Surrogate-model predictions

When a nearest-neighbor pair of a Cl_i interstitial and a Pt_Si substitution in diamond cubic Si (Fd-3m) is calculated with surrogate HSE06 (remark: shallow levels aren't counted), the energy of the +1/0 transition below the conduction band bottom is 0.56 eV.
When substitutional Nb on the Sn site and one Ta atom in place of a host Sn atom side by side in cassiterite (SnO2) is calculated with ML-predicted HSE06, the Fermi-level-dependent binding energy at the valence band's top is -0.22 eV.
We ran estimated HSE06 on a nearest-neighbor pair of a Sr_In substitution and As replacing an In atom in bixbyite In2O3 and found that its complex binding energy for total charge +1 is 1.18 eV.
When B on C's site next to In on C's site in 4H-SiC is calculated with ML-predicted HSE06 (remark: shallow levels aren't counted), the (0/-1) level measured from the valence band maximum is 1.64 eV.
When As_i(-1) in Ga2O3 (β-phase) is calculated with ML-estimated r2SCAN, the hopping barrier for long-range diffusion is 0.55 eV.
When the Zn_Si-Zr_Si pair in α-quartz SiO2 is calculated with surrogate HSE06, the stabilization energy of the pair in Zn_Si(-2) + Zr_Si(0) → Zn_Si–Zr_Si(-2) is 0.04 eV.
When the C_i-F_i complex in alpha-Al2O3 (R-3c) is calculated with estimated HSE06 (remark: shallow levels aren't counted), the (+1/0) level measured from the valence band maximum is 3.28 eV.
When the Te_O substitutional defect and the Mn interstitial side by side in bixbyite Y2O3 is calculated with ML-predicted HSE06, the binding energy with the Fermi level at the conduction band's bottom is 0.25 eV.
We ran ML-r2SCAN on interstitial B in the +1 charge state in MgO (rock-salt) and found that its migration energy is 2.08 eV.
We ran ML-HSE06 on Lu replacing a Hf atom paired with a vacancy on the Hf site in baddeleyite-type HfO2 (remark: shallow levels aren't counted) and found that its thermodynamic charge transition level (-1/-3) from the valence band is 2.18 eV.
When the oxygen vacancy beside a Si_O substitution in rutile TiO2 (P42/mnm) is calculated with ML-estimated HSE06 (remark: shallow levels aren't counted), the ε(+6/+2) above the valence band maximum is 2.44 eV.
We ran estimated HSE06 on Ag on Zn's site next to interstitial Li in crystalline InGaZnO4, with Ga and Zn ordered in rows (remark: shallow levels aren't counted) and found that its location of ε(+1/0) above the valence band edge is 0.55 eV.
When Sn substituting for Al in the first coordination shell of substitutional Si on the Al site in wurtzite AlN is calculated with estimated HSE06, the binding energy (positive if they attract) (Fermi level at the conduction band's bottom) is 1.04 eV.
When the Na_Ga-Te_As complex in cubic GaAs is calculated with ML-HSE06, the binding energy (positive if they attract) (Na_Ga(-2) + Te_As(+1) → Na_Ga–Te_As(-1)) is 0.86 eV.
We ran estimated HSE06 on a complex of S replacing an O atom and a Sn_Zn substitution in wurtzite ZnO and found that its binding energy with the Fermi level at mid-gap is -0.03 eV.
When a complex of the V_O defect and one Ge atom in place of a host Si atom at nearest-neighbour separation in hafnon, HfSiO4 is calculated with surrogate HSE06, the energy released by the reaction Ge_Si(0) + v_O(0) → Ge_Si–v_O(0) is 1.45 eV.